According to ML-r2SCAN+rVV10 with HSE06 band edges, a substitutional N impurity at the Se site (NSe) in orthorhombic MgZnSe2 [Pna21] (at the allowed chemical potentials that minimize its formation energy) (remark: further charges may be stable) has a formation energy ΔEf with the Fermi level at the center of the bandgap of 1.60 eV.
According to ML-DFT-r2SCAN, the (210) surface of Ba2PbHfO6 [Fm-3m] has a surface energy σ of 1.26 J/m².